compound & symmetry & method & result \\
\hline
(10$\bar{1}$0)-oriented hexagonal P$_{5}$Pd$_{2}$Ti$_{3}$Zn$_{5}$ surface & P6$_{3}$/mmc, hexagonal & ML-r²SCAN & E$_{vac}$ − E$_{F}$ 4.55 eV \\
Ca-ended CaTiO$_{3}$(010) covered by Ru(0001) & - & ML-r²SCAN+rVV10 with HSE06 band edges & barrier height Φ$_{Bn}$ 1.05 eV \\